Compound & Space group & Case & Functional & Remark & Result \\
\hline
Ta$_2$Nb$_3$Mo$_2$Pd$_2$Au & P$\bar{1}$ & (010) surface & ML-DFT (r2SCAN) & - & surface energy σ 2.28 J/m2 \\
Tl6Si2O7 & P21/c & Si vacancy & ML-r2SCAN with HSE06 band edges & further charges may be stable & (0/-1) charge transition level above the VBM 0.99 eV \\